Read every value below as a machine-learned estimate of what the stated method would give, not as a calculation or measurement. Some random noise has been added.

For substitutional C directly beside one Cl atom in an interstitial position in germanium, we find the ML-predicted HSE06 pair binding energy (neutral charge states, negative if unbound) to be about 0.4 eV.
The ML-predicted HSE06 value of the pair stabilization energy (energy saved by combining two neutral defects into a neutral complex) for HfZrO4 with the V_O defect sitting right next to the F-on-O substitution is -0.29 eV.
With exchange and correlation described by ML-predicted r2SCAN+rVV10, the relaxed work of separation (cost per unit area of detaching the film, with the impurity on the more favourable face) for RuAl(110) in contact with ReB2(11-20) (rhenium diboride structure) across an interface containing O impurities at 1.2e15 cm⁻² (remark: this method has passed no lab check, and failed one on pairs that react) is about 1.9 J/m2.
Note on the Bi(0001)/Al-ended V2AlC(0001) (211 MAX structure) stack with B at a coverage of 1.57 ML between the layers (remark: not checked against measurements): relaxed work of adhesion with ML-predicted r2SCAN is about 0.0 J/m2.
What does ML-predicted r2SCAN give for the segregation energy (energy change on moving the dopant from inside the semiconductor to its most stable interface site) of P on the Si sublattice at the interface that Si(110) forms with Sb (remark: an idealized interface)? -0.7 eV.
For a vacancy decorated with two Ga on adjacent substitutional sites in germanium after capturing the Ti_i defect, the neutral-interstitial binding energy expected from ML-predicted HSE06 is 2.5 eV.
For a defect pair in litharge-type SnO with Sc at a site normally held by Sn next to interstitial O, the binding energy (drop in energy from two distant neutral defects to one neutral pair) expected from ML-predicted HSE06 is 0.84 eV.
Using ML-predicted r2SCAN, we find that the relaxed film-substrate work of separation for Ru(0001) deposited over a sheet density of 1.3e15 Si atoms per cm² on rock salt-type SrO(110) (remark: not checked against measurements) is 1.8 J/m².
The ML-predicted r2SCAN number for the relaxed work of separation (impurity left on the energetically preferred surface) of Ag(001) on TaN(110) (rock salt structure) with 3.7e14 atoms/cm² of O trapped beneath the film (remark: not checked against measurements) is 0.7 J/m2.
